Machine-learning estimates, not calculations

Ni3Si(100) [Pm-3m] on Zn(0001) [P63/mmc] was studied in ML-estimated r²SCAN+rVV10, where its interfacial work of separation equals 3.73 J/m².
Within ML-estimated r²SCAN+rVV10, FeRh(110) [Pm-3m] on Nb3Se4(10-10) [P63/m] is found to have an interfacial work of separation of 1.84 J/m².
Within ML-estimated r²SCAN+rVV10, Pb(100) [Fm-3m] on GeTe(11-20) [R3m] (remark: this method failed a lab check: work of separation) is found to have an interfacial work of separation of 0.59 J/m².
Within ML-estimated r²SCAN+rVV10, WB2(0001) [P63/mmc] on Ru5Si3(010) [Pbam] is found to have an interfacial work of separation of 5.43 J/m².
TiSi2(111) [Fddd] on CuRhO2(10-11) [R-3m] was studied in ML-estimated r²SCAN+rVV10 (remark: this method failed a lab check: work of separation), where its interfacial work of separation equals 3.15 J/m².
Y(0001) on a scheelite-type CaWO4(001) substrate was studied in ML-estimated r²SCAN+rVV10 (remark: this method failed a lab check: a work of adhesion's change between two substrates), where its interfacial work of separation equals 1.75 J/m².
Within ML-estimated r²SCAN+rVV10, Pd3Sn(100) [Pm-3m] on MgS(100) [Fm-3m] (remark: this method failed a lab check: work of separation) is found to have an interfacial work of separation of 1.43 J/m².
Within ML-estimated r²SCAN+rVV10, K(110) on a rhenium diboride-type ReB2(11−20) substrate (remark: this method has passed no lab check, and failed one on pairs that react) is found to have an interfacial work of separation of 1.44 J/m².